# Predictions of a model fitted to DFT for real and hypothetical materials (not simulated directly)

Ac2BaSb (#111)
functional: ML-r²SCAN+rVV10
shear modulus G: 14.5 GPa

Sc16Sb15Te (Im-3m), (110) surface
functional: ML-r²SCAN+rVV10
surface energy: 1.01 J m⁻²

F6MnNi2 (#136)
functional: ML-HSE06 hybrid DFT
high-frequency dielectric constant: 2.40

Ca2SiSe4 (P21/m)
functional: ML-HSE06 hybrid DFT
high-frequency dielectric constant: 5.40

Ce2S6Tl3Y (#2)
functional: ML-r²SCAN+rVV10
shear modulus G: 22.1 GPa

CoSn2 on GaP(001)
functional: ML-r²SCAN with HSE06 band edges
remark: this method failed a lab check
n-type SBH: 1.30 eV

stack with a mixed oxide of tantalum (75%) and lead (25%) between amorphous SiO2 and amorphous HfO2
functional: ML-r2SCAN meta-GGA
remark: a learned potential made the glass; this method failed a lab check; the HfO2 is largely crystalline
Vth shift: -0.377 V

Pd(001) coating on SnO(001)
functional: ML-r²SCAN+rVV10
remark: this method failed a lab check
work of interfacial separation per unit area: 2.36 J m⁻²

RuB2 on AlN(000-1)
functional: ML-r²SCAN with HSE06 band edges
remark: this method failed a lab check
n-type SBH: 1.79 eV

O6ScZn2(131) surface (#65)
functional: ML-r2SCAN meta-GGA
surface energy: 0.68 J m⁻²

BiF6Se (#139), neutral vacant selenium site (VSe), Se-rich
functional: ML-r²SCAN+U
E_f: 1.95 eV

amorphous Si27.7La9.2O50.4N12.6
functional: ML-HSE06 hybrid DFT
remark: a learned potential made the glass
predicted gap with tail states: 4.67 eV

AlTa4(011) surface (#74)
functional: ML-DFT (PBEsol)
electron work function: 4.20 eV

O7Ta2Zr (#52)
functional: ML-HSE06 hybrid DFT
formation energy from the elements: -3.12 eV/atom

amorphous Zn20.1P17.1O62.8
functional: ML-r²SCAN+rVV10
remark: a learned potential made the glass
formation energy: -2.17 eV/atom

BaPd(010)/Sr3BiN(100) Schottky contact
functional: ML-r²SCAN+rVV10 with HSE06 band edges
remark: this method failed a lab check
n-type SBH: 0.26 eV